Predictions of a model fitted to DFT:

Compound	Symmetry	Case	Functional	Result
O6RhScV2	P1, #1	-	ML-r2SCAN+U	hole mass 5 m_e
ScCH	P2_1/m, #11	-	ML-HSE06 with spin-orbit coupling where it matters, averaged at 300 K, over all directions	mean hole mass in HSE06 0.4 mₑ
Na3Np2S6Sc	C2/m, #12	-	ML-DFT-r2SCAN	hole mass 1.8 m_e
Ge2LaMo2O16Ru2	Cm, #8	-	ML-DFT-r2SCAN	hole mass 6 m_e
Ag3CuGd6K2Se12	P1, #1	-	ML-r2SCAN+rVV10	hole mass 0.9 m_e
C25H20N2O8	P1, #1	-	ML-r2SCAN+rVV10	hole mass 11 m_e
La2O9P2Pd2	C2/m, #12	-	ML-DFT-r2SCAN	hole mass 4 m_e
MnO6Sn2	Pbcn, #60	-	ML-r2SCAN+U	hole mass 5 m_e
Bi3NbO9Ti	P2_1, #4	-	ML-DFT-r2SCAN	hole mass 4 m_e
C18H32N8O2	P-1, #2	-	ML-r2SCAN+rVV10	hole mass 8 m_e
Zn4GeSe6	Cc	-	ML-r2SCAN+rVV10	hole mass 0.7 m_e
Ca4FIN2	Pmm2, #25	-	ML-DFT-r2SCAN	hole mass 7 m_e
MoNiO6Ti	P2/c, #13	-	ML-r2SCAN+U	hole mass 4 m_e
Cs5F2NbS4	Amm2, #38	-	ML-r2SCAN+rVV10	hole mass 6 m_e
C12H22CdCl2N4P2	P-1, #2	-	ML-r2SCAN+rVV10	hole mass 10 m_e
CsRaGdWO6	F-43m	-	ML-DFT-r2SCAN	hole mass 2.6 m_e
Ag4Bi9Te20Y3	P2/m, #10	-	ML-r2SCAN+rVV10	hole mass 0.5 m_e
AtH2Li	Cmcm, #63	-	ML-r2SCAN+rVV10	hole mass 1.6 m_e
O4WY	P2_1/c, #14	-	ML-r2SCAN+U	hole mass 4 m_e
AlGaMg2S4	I-42m, #121	-	ML-DFT-r2SCAN	hole mass 1.1 m_e
Ba3KO6Sb	R-3c, #167	-	ML-DFT-r2SCAN	hole mass 5 m_e
KSbSr	P4/nmm, #129	carriers: holes	ML-HSE06 with spin-orbit coupling where it matters, averaged at 300 K, over all directions	mean hole mass in HSE06 2.4 mₑ
CsMgS3Y	Cmcm, #63	-	ML-r2SCAN+rVV10	hole mass 1.4 m_e
F10Mn4Zn	R-3m, #166	-	ML-r2SCAN+U	hole mass 10 m_e